Surrogate-model predictions

Ti-terminated Ti5Si3 (10−11)/Pd (111) interface by ML-estimated r2SCAN+rVV10 (remark: this method has passed no lab check, and failed one on pairs that react) → separation work 4.63 J/m2
orthorhombic MoO3 (100) on rock-salt KH (110) by ML-estimated r2SCAN+rVV10 → ideal work of separation (W_sep) 0.82 J/m2
monoclinic CuAl (001) on cubic YP (100) by ML-estimated r2SCAN+rVV10 → ideal work of separation (W_sep) 1.76 J/m2
P42/mnm MgF2(110) on Pa-3 ZnSe2(100) by ML-estimated r2SCAN+rVV10 → ideal work of separation (W_sep) 0.44 J/m2
Fm-3m Rh(110) on P63/mcm Y5Ge3(10-10) by ML-estimated r2SCAN+rVV10 → ideal work of separation (W_sep) 4.5 J/m2
Si-terminated Mo5Si3 (110)/Y (0001) interface by ML-estimated r2SCAN+rVV10 (remark: this method has passed no lab check, and failed one on pairs that react) → separation work 3.12 J/m2
tetragonal Hf2Si (001) on cubic YMg (111) by ML-estimated r2SCAN+rVV10 → ideal work of separation (W_sep) 2.64 J/m2
Be(0001) on ScN(001) (rock salt structure) by ML-estimated r2SCAN+rVV10 (remark: this method failed its lab check) → separation work 1.35 J/m2
CsCl-type TmTl (110) on cubic BaF2 (110) by ML-estimated r2SCAN+rVV10 (remark: this method failed a lab check: work of separation) → ideal work of separation (W_sep) 0.82 J/m2
tetragonal La2O2Te (101) on cubic Li2S (110) by ML-estimated r2SCAN+rVV10 → ideal work of separation (W_sep) 0.71 J/m2
tetragonal TaO2 (100) on tetragonal CuInS2 (103) by ML-estimated r2SCAN+rVV10 (remark: this method failed a lab check: work of separation) → ideal work of separation (W_sep) 1.09 J/m2
tetragonal Ca2ZnN2 (110) on zircon-type CaCrO4 (100) by ML-estimated r2SCAN+rVV10 → ideal work of separation (W_sep) 0.62 J/m2
cubic MgAu (100) on hexagonal Pr (0001) by ML-estimated r2SCAN+rVV10 → ideal work of separation (W_sep) 2.53 J/m2
hexagonal Tm (10-10) on orthorhombic Pt2Ge3 (001) by ML-estimated r2SCAN+rVV10 → ideal work of separation (W_sep) 3.77 J/m2
tetragonal CuAu (110) on fcc Cu (111) by ML-estimated r2SCAN+rVV10 → ideal work of separation (W_sep) 2.98 J/m2
hexagonal WC (10-10) on MAX-phase Ti2GaN (0001) by ML-estimated r2SCAN+rVV10 → ideal work of separation (W_sep) 6.48 J/m2